Please note that all values here are machine-learned estimates of the indicated method's results, not actual calculations or measurements. Some random noise has been added.

Note on a complex of substitutional Hf on the Ge site and Ru on the Si sublattice at nearest-neighbour separation in SiGe, ordered as zinc blende (the real alloy is random): association energy (energy released on pairing, with all species neutral) with ML-HSE06 is about 1.4 eV.
We report the ML-r2SCAN film-substrate work of separation (including relaxation, with the impurity remaining on the surface where it is more stable) for Rh(001) on ZnGa2O4(001) (spinel structure) with P impurities at 8.7e14 cm⁻² where the two meet (remark: not checked against measurements) as about 0.5 J/m².
The ML-r2SCAN functional places the dopant segregation energy for one F atom in an interstitial position at the Si(111) face beneath a layer of TiGe2 (remark: an idealized interface) at -1.28 eV.
For a single Mg atom replacing Si as a nearest neighbour of Ba at a site normally held by Si in SiGe, ordered as zinc blende (the real alloy is random) (remark: all defects neutral), we find the ML-HSE06 pair binding energy to be 0.53 eV.
Checked the ML-HSE06 pair binding energy for a single C interstitial in the first coordination shell of an extra N atom between lattice sites in zinc-blende GaSb (remark: all defects neutral) and got about 2.8 eV.
For the cluster binding energy (isolated neutral vacancy and dopants minus the neutral cluster) for a complex of one vacancy and one N and two B on adjoining lattice sites in germanium, the ML-HSE06 value is about 1.45 eV.
Entry for Mo-ended A15-type Mo3Si(001) covered first with Mn at a coverage of 0.29 ML and then with CoAl(110) (remark: not checked against measurements): ML-r2SCAN relaxed separation energy per unit area = 3.6 J/m2.
Within the ML-r2SCAN approximation, the relaxed film-substrate work of separation for Co(0001) on CeO2(111) (fluorite structure) with Cl at 0.64 monolayer coverage between them (remark: not checked against measurements) takes the value 0.2 J/m2.
Using ML-HSE06, we find that the binding energy (neutral pair relative to its separate neutral parts, positive if bound) for one Cu atom in an interstitial position and Zr on the Si sublattice in adjacent positions in the SiGe, ordered as zinc blende (the real alloy is random) lattice is 1.82 eV.
Question: For Ca on SiGe(001) with interstitial Cl at the interface (remark: an idealized interface), what is the dopant segregation energy (positive if the dopant prefers the semiconductor interior to every interface site) in ML-r2SCAN? Answer: -6.7 eV.
Based on ML-HSE06, the neutral binding energy (referenced to the two isolated neutral defects, positive if pairing is favoured) for the nearest-neighbour pair of a single Ru interstitial and substitutional Mg on the Si site in Si is estimated at 2.2 eV.
Density functional theory with ML-HSE06 puts the binding energy (neutral pair relative to its separate neutral parts, positive if bound) for the O monovacancy and the Zn-on-Al substitution on neighbouring sites in rhombohedral LaAlO3 at 4.1 eV.
Q: What is the ML-HSE06 defect-pair binding energy (all species neutral, positive for attraction) for one Fe atom in an interstitial position in the first coordination shell of Fe at an interstitial site in ZrO2? A: about 0.49 eV.
